formula	symmetry	system	theory	remark	transition level above valence band (0/-1) [eV]
monoclinic Sr$_{3}$Al$_{6}$Cu$_{2}$AgS$_{12}$	P2$_{1}$/c	V$_{\mathrm{Cu}}$	ML-HSE06	further charges may be stable	0.35
monoclinic Zn$_{2}$Ge$_{2}$AsP$_{3}$	C2	In$_{\mathrm{Zn}}$	ML-HSE06	further charges may be stable	1.81